Estimates for ideal, clean interfaces

## P6_3mc AlN(10-10) covered by P6_3/mmc Ti2AlN(0001)
surrogate r²SCAN+rVV10 results
remark: this method failed a lab check: work of separation
work of separation: 3.62 J/m²

## Fm-3m Li2S(111) covered by Pm-3n V3Si(111)
surrogate r²SCAN+rVV10 results
remark: this method failed a lab check: work of separation
work of separation: 1.63 J/m²

## I4_1/a BaMoO4(001) covered by P6_3/mmc Al5C3N(0001)
surrogate r²SCAN+rVV10 results
work of separation: 0.79 J/m²

## P6_3/mmc Ti2GaN(0001) covered by Cmcm CaAg(001)
surrogate r²SCAN+rVV10 results
work of separation: 2.39 J/m²

## Cmcm ScSi(010) on P63/mmc Nb2GaC(0001)
surrogate r²SCAN+rVV10 results
work of separation: 3.12 J/m²

## Im-3m Fe(111) covered by P4/mmm TiAlN2(001) [rock salt (100)]
surrogate r²SCAN+rVV10 results
work of separation: 3.2 J/m²

## Ga(010) on top of V-terminated cubic perovskite-type SrVO3(001)
surrogate r²SCAN+rVV10 results
remark: this method has passed no lab check, and failed one on pairs that react
work of separation: 0.9 J/m²

## Fm-3m BaF2(110) covered by Pm-3m Sc3InN(110)
surrogate r²SCAN+rVV10 results
remark: this method failed a lab check: work of separation
work of separation: 1.63 J/m²

## Fm-3m LaH2(110) covered by P6_3/mmc Hf(10-11)
surrogate r²SCAN+rVV10 results
work of separation: 1.9 J/m²

## P4/mmm MnIr(112) on Cmcm AgCuS(010)
surrogate r²SCAN+rVV10 results
remark: this method failed a lab check: work of separation
work of separation: 2.46 J/m²

## P2_1/c Ca3WO6(10-1) covered by Pmmn Ag3Sn(100)
surrogate r²SCAN+rVV10 results
remark: this method failed a lab check: work of separation
work of separation: 0.79 J/m²

## P-3m1 La2O2S(01-11) on R-3m RbTbSe2(10-11)
surrogate r²SCAN+rVV10 results
work of separation: 0.75 J/m²